For comparison, Al0.56Ga0.44As has an ML-estimated linear expansion coefficient of 8 10⁻⁶/K.